These calculated values have been blurred a little, so none is exact

m-hafnium oxide, F at an interstitial site paired with S substituting for O by approximate DFT-HSE06 (remark: S_O–F_i can rearrange into a lower defect; the host may rearrange around F_i(0); F_i can rearrange into a lower defect) => pair binding energy (> 0 is attractive) for neutral defects 1.99 eV